## amorphous Te40Se60
an ML model of a learned potential results
density: 4.91 g/cm³

## amorphous Sr<sub>0.51</sub>Si<sub>0.25</sub>Ta<sub>0.24</sub>O<sub>1.11</sub>N<sub>0.33</sub>
an ML model of a learned potential results
density: 4.99 g/cm³

## amorphous Ga<sub>17</sub>Si<sub>9</sub>S<sub>74</sub> (at.%)
an ML model of a learned potential results
density: 2.29 g/cm³

## amorphous Si52Al39Sc9 oxynitride with 27% N
an ML model of a learned potential results
density: 2.81 g/cm³